Machine-learning estimates, not calculations

* cubic In2O3, S–Ca complex (S_O–Ca_In): ML-predicted HSE06 (remark: shallow levels aren't counted) transition level above valence band (+1/-1) 2.1 eV
* 4H-SiC, Ga–C complex (Ga_C–C_Si): ML-estimated HSE06 binding energy (positive if they attract) (C_Si(0) + Ga_C(-1) → C_Si–Ga_C(-1)) 1.45 eV
* alpha-quartz SiO2, F–Na complex (F_i–Na_Si): ML-estimated HSE06 binding energy (positive if they attract) (Fermi level at mid-gap) 0.35 eV
* diamond cubic Si [Fd-3m], interstitial Co next to interstitial Si: ML-estimated HSE06 (remark: shallow levels aren't counted) transition level above valence band (0/-1) 0.95 eV
* baddeleyite-type HfO2, O–Mg complex (O_i–Mg_Hf): ML-estimated HSE06 (remark: shallow levels aren't counted) transition level above valence band (0/-2) 1.73 eV
* GaN (gallium nitride), Be–vacancy complex (Be_i–V_N): surrogate HSE06 binding energy (positive if they attract) (v_N(+1) + Be_i(+2) → v_N–Be_i(+3)) -0.49 eV
* TiO2 [P42/mnm], Ta migration by the interstitial mechanism, rutile, charge +5: estimated r²SCAN migration barrier 1.32 eV
* GaSb (gallium antimonide), Ni–vacancy pair moving on the Ga sublattice, singly positive: estimated HSE06 migration barrier 1.44 eV
* β-Ga2O3, N–C complex (N_O–C_Ga): ML-estimated HSE06 (remark: shallow levels aren't counted) transition level above valence band (+2/+1) 1.79 eV
* diamond-cubic C [Fd-3m], Pt hopping between interstitial positions, doubly positive: ML-estimated r²SCAN migration barrier 4.21 eV
* monoclinic ZrO2 [P21/c], interstitial C next to interstitial Li: surrogate HSE06 (remark: shallow levels aren't counted) transition level above valence band (+2/+1) 2.79 eV
* MgO (magnesium oxide), N–Cr complex (N_i–Cr_i): ML-HSE06 binding energy (positive if they attract) (between neutral defects) 3.2 eV
* A-La2O3, Na–Br complex (Na_La–Br_O): estimated HSE06 (remark: shallow levels aren't counted) transition level above valence band (+2/+1) 0.55 eV
* α-quartz GeO2, Mg–Hf complex (Mg_Ge–Hf_Ge): ML-predicted HSE06 binding energy (positive if they attract) (Hf_Ge(0) + Mg_Ge(0) → Hf_Ge–Mg_Ge(0)) 0.96 eV
* GaP (gallium phosphide), Si–In complex (Si_P–In_Ga): ML-HSE06 binding energy (positive if they attract) (In_Ga(0) + Si_P(-1) + h⁺ → In_Ga–Si_P(0)) 0 eV
* corundum (Al2O3), In–Ge complex (In_Al–Ge_Al): ML-HSE06 binding energy (positive if they attract) (Fermi level at the valence band's top) -0.15 eV
* cubic BN, Re–P complex (Re_B–P_B): ML-estimated HSE06 binding energy (positive if they attract) (P_B(+2) + Re_B(0) → P_B–Re_B(+2)) 0.52 eV
* sinoite (Si2N2O), F–As complex (F_O–As_O): ML-predicted HSE06 binding energy (positive if they attract) (As_O(-1) + F_O(+1) → As_O–F_O(0)) 1.01 eV
* rhombohedral LaAlO3 [R-3c], Be–As complex (Be_i–As_La): ML-HSE06 (remark: shallow levels aren't counted) transition level above valence band (-2/-3) 5.06 eV
* Ge, Nb hopping between interstitial positions, singly negative: ML-predicted HSE06 migration barrier 1.44 eV
* wurtzite ZnO [P63mc], Be on Zn's site next to Na on Zn's site: surrogate HSE06 binding energy (positive if they attract) (Be_Zn(+1) + Na_Zn(-1) → Be_Zn–Na_Zn(0)) 0.87 eV
* tetragonal rutile SnO2, K on Sn's site next to Re on Sn's site: surrogate HSE06 (remark: shallow levels aren't counted) transition level above valence band (+1/0) 0.76 eV
* wurtzite BeO, Cu–La complex (Cu_i–La_Be): ML-HSE06 binding energy (positive if they attract) (La_Be(-1) + Cu_i(-2) → La_Be–Cu_i(-3)) 1.25 eV
* AlN (aluminum nitride), Li–Ag complex (Li_Al–Ag_Al): ML-HSE06 (remark: shallow levels aren't counted) transition level above valence band (-1/-2) 1.75 eV
* ordered Hf0.5Zr0.5O2 [Pc], Ti–La complex (Ti_Zr–La_Hf), chemically ordered alloy: surrogate HSE06 (remark: shallow levels aren't counted) transition level above valence band (+1/0) 0.69 eV
* zinc-blende BAs [F-43m], Si hopping between interstitial positions, doubly negative: surrogate r²SCAN migration barrier 1.54 eV